# Approximate values from a learned model (not first-principles results)

ML-r²SCAN run on (001) AlPO4 surface (space group P2, No. 3), from the bulk band edges finished: ionization energy = 9.30 eV